Compound & Symmetry & Case & Theory & Remark & Result \\
\hline
Na(110)–quartz-type GeO$_{2}$(0001) interface & - & - & ML-r2SCAN+rVV10 with HSE06 band edges & - & electron barrier 0.14 eV \\
K1 Na1 Pt1 S2 & Imm2 & - & ML-r2SCAN+rVV10 & - & hole mass 1.39 m_e \\
amorphous Sr63N37 oxide & - & - & ML-r2SCAN with HSE06's shift & a learned potential made the glass; this method failed a lab check & estimated Tauc gap 3.93 eV \\
amorphous Hf49Mo33Zr18 oxide & - & - & ML-r2SCAN+rVV10 & a learned potential made the glass & density 7.03 g/cm³ \\
GaAs/Al$_{0.375}$Ga$_{0.625}$P, strained to GaAs (001) & - & - & ML-HSE06 with spin–orbit coupling & this method failed a lab check & hole barrier from the first layer into the second 0.52 eV \\
a-SiZnO$_{x}$ (Si:Zn = 85:15) & - & - & ML-r2SCAN+rVV10 & a learned potential made the glass & formation energy -2.80 eV/atom \\
Cd1 Te1 & P6$_{3}$mc & - & ML-r2SCAN+rVV10 & - & mean linear thermal expansion at 300 K 4.3 ppm/K \\
PbSc2Te3Se & R3m & (11-20) surface & ML-r²SCAN & - & ionization energy 5.09 eV \\